Compound; Space group; System; Method; Remark; Result
Cs3AuGe4; Pmmn; -; ML-r2SCAN+SOC; -; spin splitting ΔEVB 0.0 meV
Ca4P6O19; No. 2; Be_Ca, growth conditions most conducive to defect formation; ML-r2SCAN with HSE06 band edges; further charges may be stable; defect formation energy of the -1 charge state for EF at the valence band edge 7.1 eV
Er3NiZn3Ge2; No. 189; -; ML-r2SCAN meta-GGA; -; interband ε2 at 1.25 eV 23
Zr2AlGe; No. 144; -; ML-r2SCAN meta-GGA; -; reflectivity (633 nm) 50 %